Machine-learning estimates, not calculations

quartz (SiO$_{2}$) (P3$_{2}$21, trigonal), defect pair of P incorporated on the O sublattice and Hf incorporated on the Si sublattice by ML-estimated HSE06 (remark: shallow levels aren't counted) → transition level below conduction band (+1/0) 4.61 eV
diamond cubic Si (Fd-3m, cubic), defect pair of a native Si interstitial and substitutional Pt by ML-estimated HSE06 → binding energy (positive if they attract) (Pt_Si(0) + Si_i(+1) → Pt_Si–Si_i(+1)) 2.32 eV
wurtzite GaN, defect pair of a Cu interstitial and Sb incorporated on the Ga sublattice by estimated HSE06 (remark: shallow levels aren't counted) → transition level above valence band (+3/+1) 1.97 eV
alpha-Al$_{2}$O$_{3}$, defect pair of a Cu interstitial and a Cl interstitial by ML-predicted HSE06 (remark: shallow levels aren't counted) → transition level above valence band (+2/+1) 3.01 eV